Ca₂Mg₄NiS₇ [R3̄m]
functional: ML-DFT-r2SCAN
electronic permittivity by r2SCAN: 5.41

KCaTiReWO₁₀ [P2/c]
functional: ML-r2SCAN and HSE06
electronic permittivity: 3.65

Rb2HfF6 [P-3m1]
functional: ML-DFT-r2SCAN
electronic permittivity: 2.13

CaSiO₃ [C2/c]
functional: ML-DFT-r2SCAN
electronic permittivity: 2.70

AlIn2Si2P3 [C2/c]
functional: ML-DFT-r2SCAN
electronic permittivity: 10.5

CaIn₂O₄ [P4₂/mbc]
functional: ML-DFT-HSE06
electronic permittivity: 3.65

KLi₄NbO₅ [P1̄]
functional: ML-DFT-HSE06
electronic permittivity: 3.12

Bi2MgO5 [Pmma]
functional: ML-DFT-r2SCAN
electronic permittivity: 5.47

LiAlSn₂Se₆ [Cc]
functional: ML-HSEsol
electronic permittivity: 5.58

Na₅AlO₄ [P2₁]
functional: ML-DFT-HSE06
electronic permittivity: 2.46

BaZrV₂O₈ [C2/m]
functional: ML-DFT-HSE06
electronic permittivity: 3.38

Gd2Te3 [P-4m2]
functional: ML-DFT-r2SCAN
electronic permittivity by r2SCAN: 10.7

NaMg(TeO₄)F [C2/c]
functional: ML-DFT-HSE06
electronic permittivity: 2.62

Cd2Sn3HgCl12 [P2/m]
functional: ML-r2SCAN+U and HSE06
electronic permittivity: 3.78

TiW₂O₈ [P3₂12]
functional: ML-DFT-r2SCAN
electronic permittivity by r2SCAN: 4.27

Ba₇H₁₂F₂ [P6̄]
functional: ML-DFT-HSE06
electronic permittivity: 3.47